| compound | symmetry | system | functional | result |
|---|---|---|---|---|
| GeKPt | C2221 | at 300 K | ML-r2SCAN meta-GGA | isotopically pure lattice thermal conductivity 1.07 W/(m K) |
| AgAu2Se4V | P-42m | temperature: 300 | ML-r2SCAN meta-GGA | mean lattice thermal conductivity with one isotope of each element at 300 K by the Boltzmann equation in r2SCAN 1.03 W/(m K) |
| Ca2O6SbSc | C2/m | at 300 K | ML-r2SCAN+U | isotopically pure lattice thermal conductivity 6.0 W/(m K) |
| CoOSb | P213 | - | ML-r2SCAN+rVV10 | mean lattice thermal conductivity with one isotope of each element at 300 K by the Boltzmann equation in r2SCAN 10.6 W/(m K) |
| Cl2Sr2Te | P1 | - | ML-r2SCAN+rVV10 | mean lattice thermal conductivity with one isotope of each element at 300 K by the Boltzmann equation in r2SCAN 1.36 W/(m K) |
| BiNb7O40Ta8 | Cm | - | ML-r2SCAN meta-GGA | mean lattice thermal conductivity with one isotope of each element at 300 K by the Boltzmann equation in r2SCAN 2.90 W/(m K) |
| As3PSe10Si2 | C2/m | at 300 K | ML-r2SCAN meta-GGA | isotopically pure lattice thermal conductivity 0.79 W/(m K) |
| MgMnO4Sn | Imma | at 300 K | ML-r2SCAN+U | isotopically pure lattice thermal conductivity 16.7 W/(m K) |
| KSe5SnTl | I4/mcm | - | ML-r2SCAN+rVV10 | mean lattice thermal conductivity with one isotope of each element at 300 K by the Boltzmann equation in r2SCAN 0.50 W/(m K) |
| La2N6S3 | R-3c | temperature: 300 | ML-r2SCAN meta-GGA | mean lattice thermal conductivity with one isotope of each element at 300 K by the Boltzmann equation in r2SCAN 1.27 W/(m K) |
| Al3O12Sc2Y3 | Ia-3d | at 300 K | ML-r2SCAN meta-GGA | isotopically pure lattice thermal conductivity 6.5 W/(m K) |
| K2Se3 | Cmc21 | at 300 K | ML-r2SCAN+rVV10 | isotopically pure lattice thermal conductivity 0.89 W/(m K) |
| CoFeLa2O6 | R-3 | at 300 K | ML-r2SCAN+U | isotopically pure lattice thermal conductivity 2.99 W/(m K) |
| PtS2 | P21/m | - | ML-r2SCAN meta-GGA | mean lattice thermal conductivity with one isotope of each element at 300 K by the Boltzmann equation in r2SCAN 55 W/(m K) |
| O3Ra3Se4V2 | P63 | at 300 K | ML-r2SCAN meta-GGA | isotopically pure lattice thermal conductivity 1.01 W/(m K) |
| Lu6Si4Ge2O21 | Fd-3m | - | ML-r2SCAN meta-GGA | mean lattice thermal conductivity with one isotope of each element at 300 K by the Boltzmann equation in r2SCAN 5.1 W/(m K) |
| AgCuGaInTe4 | I-4 | - | ML-r2SCAN+rVV10 | mean lattice thermal conductivity with one isotope of each element at 300 K by the Boltzmann equation in r2SCAN 3.5 W/(m K) |
| C12H10Li2O6 | C2/c | - | ML-r2SCAN meta-GGA | mean lattice thermal conductivity with one isotope of each element at 300 K by the Boltzmann equation in r2SCAN 1.96 W/(m K) |
| InO6Yb3 | Cmc21 | at 300 K | ML-r2SCAN meta-GGA | isotopically pure lattice thermal conductivity 4.3 W/(m K) |
| BeCo2O4 | Fd-3m | temperature: 300 | ML-r2SCAN meta-GGA | mean lattice thermal conductivity with one isotope of each element at 300 K by the Boltzmann equation in r2SCAN 90 W/(m K) |
| AlCr3Hg2S8 | R-3m | at 300 K | ML-r2SCAN meta-GGA | isotopically pure lattice thermal conductivity 4.7 W/(m K) |
| Bi2NbNi2Sc | R3m | at 300 K | ML-r2SCAN meta-GGA | isotopically pure lattice thermal conductivity 8.8 W/(m K) |
| GaInMg2Se4Te | P-3m1 | at 300 K | ML-r2SCAN+rVV10 | isotopically pure lattice thermal conductivity 4.4 W/(m K) |
| ordered Mg0.5Zn0.5Cl2 | P21/c | - | ML-r2SCAN meta-GGA | mean lattice thermal conductivity with one isotope of each element at 300 K by the Boltzmann equation in r2SCAN 0.93 W/(m K) |